{"formula": "Cu3(PO4)Cl", "sg": "P213", "xc": "ML-DFT-r2SCAN", "electron band mass [mₑ]": 15}
{"formula": "amorphous Mg65Si35 oxynitride with 11% N", "xc": "an ML model of a learned potential", "density [g/cc]": 2.8}
{"formula": "SrGaAlS4", "sg": "P4/nbm", "case": "N on S's site, in the growth that favours it most", "xc": "ML-r2SCAN with HSE06 band edges", "remark": "further charges may be stable", "formation energy ΔEf with the Fermi level at the center of the bandgap [eV]": 2.9}
{"formula": "non-crystalline As40B38Se22 (at.%)", "xc": "ML-r2SCAN with HSE06's shift", "remark": "a learned potential made the glass; this method failed a lab check", "predicted Tauc gap [eV]": 1.6}
{"formula": "monoclinic PbBeB2O5", "sg": "C2, monoclinic", "case": "Va_O^{×}, O-rich", "xc": "ML-r2SCAN+rVV10", "formation energy E_f [eV]": 6.0}
{"formula": "amorphous W84B16 oxide", "xc": "ML-r2SCAN+rVV10", "remark": "a learned potential made the glass", "density [g/cc]": 5.0}
{"formula": "monoclinic Sr2ScMoO6(1 0 -1) slab", "sg": "P2_1/c, monoclinic", "xc": "ML-DFT-r2SCAN", "workfunction [eV]": 3.5}
{"formula": "monoclinic C2SO4F4(0 1 0) slab", "sg": "P2_1/c, monoclinic", "xc": "ML-DFT-r2SCAN", "surface energy per unit area [J/m²]": 0.1}
{"formula": "Fe11Co2Rh4", "sg": "Im-3m", "case": "(321) surface", "xc": "ML-DFT-r2SCAN", "workfunction [eV]": 4.3}
{"formula": "tetragonal SiCO4", "sg": "I-4, tetragonal", "xc": "ML-r2SCANh", "remark": "without LO-TO splitting", "highest phonon wavenumber at q = 0 (without LO–TO splitting) [cm^-1]": 1311}
{"formula": "cubic Nb2ReZn(1 1 0) slab", "sg": "Fm-3m, cubic", "xc": "ML-DFT-r2SCAN", "r²SCAN ΔE_ads(N) [eV]": -2.3}
{"formula": "InSe(0001) [P-6m2] with an InGaZnO4(11-20) overlayer", "xc": "ML-r2SCAN+rVV10", "remark": "this method failed a lab check", "work of separation (WoS) [J/m²]": 0.4}